Surrogate-model predictions

We ran ML-estimated r2SCAN+rVV10 on Cmcm FeAl6(100) on Pm-3n W(110) and found that its separation work is 4.67 J/m². We ran ML-estimated r2SCAN+rVV10 on R-3m PdCoO2(01-12) on Fd-3m ZnCr2O4(100) (remark: this method failed a lab check: work of separation) and found that its separation work is 1.74 J/m². We ran ML-estimated r2SCAN+rVV10 on Fm-3m Ir(111) on P-3m1 Co2AlSi2(11-20) and found that its separation work is 4.56 J/m². When P4/mmm MnIr(101) on P42/mnm MgF2(101) is calculated with ML-estimated r2SCAN+rVV10 (remark: this method failed a lab check: work of separation), the separation work is 1.07 J/m². When lead(001) on tungsten trioxide (001) (monoclinic tungsten trioxide structure) is calculated with ML-estimated r2SCAN+rVV10 (remark: this method failed a lab check: a work of adhesion's change between two substrates), the ideal work of separation (W$_{sep}$) is 0.58 J/m². We ran ML-estimated r2SCAN+rVV10 on a tantalum nitride (10-10) (P-6m2)/lanthanum yttrium oxide (100) (Pnma) stack (remark: this method failed a lab check: work of separation) and found that its separation work is 1.46 J/m². When Pm-3m PrMg(110) on R-3m Cs2O(10-14) is calculated with ML-estimated r2SCAN+rVV10 (remark: this method failed a lab check: work of separation), the separation work is 0.74 J/m². When a thallium indium ditelluride (110) (I4/mcm)/SrZn$_2$As$_2$(10-11) (P-3m1) stack is calculated with ML-estimated r2SCAN+rVV10, the separation work is 0.48 J/m². When a tantalum(111) (Im-3m)/Gd$_3$BiO$_3$(100) (C2/m) stack is calculated with ML-estimated r2SCAN+rVV10 (remark: this method failed a lab check: work of separation), the separation work is 2.98 J/m². When a tungsten(100) (Im-3m)/silver oxide (100) (Pn-3m) stack is calculated with ML-estimated r2SCAN+rVV10 (remark: this method failed a lab check: work of separation), the separation work is 4.5 J/m². We ran ML-estimated r2SCAN+rVV10 on a dinickel silicide (100) (Pnma)/zirconium molybdate (20-1) (C2/c) stack (remark: this method failed a lab check: work of separation) and found that its separation work is 1.64 J/m². When a gallium arsenide (111)A (F-43m)/BaMg$_2$As$_2$(0001) (P-3m1) stack is calculated with ML-estimated r2SCAN+rVV10, the separation work is 0.95 J/m². When a LaZn$_5$(11-21) (P6/mmm)/dicalcium stannide (100) (Pnma) stack is calculated with ML-estimated r2SCAN+rVV10 (remark: this method failed a lab check: work of separation), the separation work is 1.49 J/m². We ran ML-estimated r2SCAN+rVV10 on a cobalt(100) (Fm-3m)/Zr$_3$Te(100) (I-4) stack and found that its separation work is 3.35 J/m². When R-3m Bi(0001) on F-43m ZnSe(110) is calculated with ML-estimated r2SCAN+rVV10 (remark: this method failed a lab check: work of separation), the separation work is 0.35 J/m². When a ruthenium(0001) (P6$_3$/mmc)/hafnium(10-10) (P6$_3$/mmc) stack is calculated with ML-estimated r2SCAN+rVV10, the separation work is 5.12 J/m².